formula; space group; functional; result
Ti4O3N; Pm-3m; ML-DFT-r2SCAN; Drude plasma energy ħΩ_p 6.85 eV
orthorhombic La3Si4Te2Zn2; Immm; ML-DFT-r2SCAN; Drude plasma energy ħΩ_p 3.07 eV
monoclinic NiSi16Zr15; Cm; ML-DFT-r2SCAN; Drude plasma energy ħΩ_p 2.11 eV
tetragonal AgAl2Sc2; P4/mbm; ML-DFT-r2SCAN; Drude plasma energy ħΩ_p 3.34 eV
orthorhombic FePZr; Pnma; ML-DFT-r2SCAN; Drude plasma energy ħΩ_p 1.96 eV
tetragonal Ge3HfTi; I4_1/acd; ML-DFT-r2SCAN; Drude plasma energy ħΩ_p 3.38 eV
monoclinic Cr18Cu3Ru3Ti2Zn2; Cm; ML-DFT-r2SCAN; Drude plasma energy ħΩ_p 1.83 eV
tetragonal LaOs5Zn4; P4/mmm; ML-DFT-r2SCAN; Drude plasma energy ħΩ_p 4.20 eV
tetragonal AgIr2La3; P4/mmm; ML-DFT-r2SCAN; Drude plasma energy ħΩ_p 3.95 eV
rhombohedral La6PtRh2S; R3; ML-DFT-r2SCAN; Drude plasma energy ħΩ_p 1.72 eV
trigonal BaCa2In2Sr; P-3m1; ML-DFT-r2SCAN; Drude plasma energy ħΩ_p 2.11 eV
monoclinic Ca3N6YZr2; C2/m; ML-DFT-r2SCAN; Drude plasma energy ħΩ_p 2.48 eV
La2Mg3Al2Si4Pt6; P-4m2; ML-DFT-r2SCAN; Drude plasma energy ħΩ_p 4.56 eV
Zr2Ta2NiRu; Fmmm; ML-DFT-r2SCAN; Drude plasma energy ħΩ_p 3.48 eV
ZnRhAgGa; F-43m; ML-DFT-r2SCAN; Drude plasma energy ħΩ_p 7.25 eV
monoclinic AsBaCdIn3Te2; P2_1/m; ML-r2SCAN+rVV10; Drude plasma energy ħΩ_p 1.28 eV
In4WO5; P2/c; ML-DFT-r2SCAN; Drude plasma energy ħΩ_p 2.54 eV
cubic Co4SnU; F-43m; ML-DFT-r2SCAN; Drude plasma energy ħΩ_p 2.17 eV
Fe2Ni7Pd2Pt; P4mm; ML-DFT-r2SCAN; Drude plasma energy ħΩ_p 5.68 eV
tetragonal RhScZn2; P4/mmm; ML-DFT-r2SCAN; Drude plasma energy ħΩ_p 5.07 eV
monoclinic AgAlBa2; P2_1/m; ML-DFT-r2SCAN; Drude plasma energy ħΩ_p 1.70 eV
Ca3La3Ga2Si8Mo2; C2/m; ML-DFT-r2SCAN; Drude plasma energy ħΩ_p 1.88 eV
tetragonal HfIr2Mo3; P4/mmm; ML-DFT-r2SCAN; Drude plasma energy ħΩ_p 5.78 eV
orthorhombic GeMo5V6; Immm; ML-DFT-r2SCAN; Drude plasma energy ħΩ_p 3.73 eV
rhombohedral Bi2Ge5; R-3m; ML-r2SCAN+D4, from the Fermi surface; mean plasma frequency 4.79 eV
rhombohedral AuFe8Y3; R-3m; ML-DFT-r2SCAN; Drude plasma energy ħΩ_p 2.82 eV
trigonal CGaNbTa; P-3m1; ML-DFT-r2SCAN; Drude plasma energy ħΩ_p 4.52 eV
cubic Mg3Ru4Si4; I-43m; ML-DFT-r2SCAN; Drude plasma energy ħΩ_p 1.98 eV
Sr2PdZn2; P4/mbm; ML-DFT-r2SCAN; Drude plasma energy ħΩ_p 3.81 eV
orthorhombic Co3Ni3Ta2; Pmmm; ML-DFT-r2SCAN; Drude plasma energy ħΩ_p 3.01 eV
orthorhombic As3Sr2; Pnna; ML-r2SCAN+rVV10; Drude plasma energy ħΩ_p 2.35 eV
tetragonal FeNiP2Sr; I-4m2; ML-DFT-r2SCAN; Drude plasma energy ħΩ_p 2.80 eV